Estimates, from a fitted model

Columns: ML-estimated enthalpy of formation [eV/atom]; ML-estimated Debye temperature [K]; ML-estimated melting point [kelvins]; ML-estimated modulus of compression [GPa]
Mn5Rh intermetallic = -0.16 406 1493 112
yttrium zirconium fluoride (YZrF7) = -4.2 388 1315 52
Ba5Pt2O9 = -2.3 287 1831 94
potassium calcium hydride (KCaH3) = -0.49 426 1029 26.1
GeC (germanium carbide) = 0.12 741 2030 198
Sc6Sn2Te9Se2 = -1.2 221 1482 42.1
manganese niobium phosphide (MnNb5P) = -0.40 386 2099 211
H12Pb7 = 0.21 141 426 19.4